| Formula | Symmetry | System | Functional | Remark | Result |
|---|---|---|---|---|---|
| crystalline MoPd on amorphous Al2O3 | - | - | ML-DFT-r2SCAN | a learned potential made the glass; this method failed a lab check | effective gate work function φm,eff 4.63 eV |
| La₂GdAsO₇ | P4₂/nmc | neutral vacant O site, μ_O at the O-rich limit | ML-DFT-r2SCAN | - | defect formation energy 2.86 eV |
| YSnNbO₆ | P2₁/c | - | ML-DFT-r2SCAN | - | predicted bandgap 3.70 eV |
| Nb₁₆Mo₂Ru₇C₁₉ | P31m | (101̄0) face | ML-DFT-r2SCAN | - | γ_surf 2.47 J/m2 |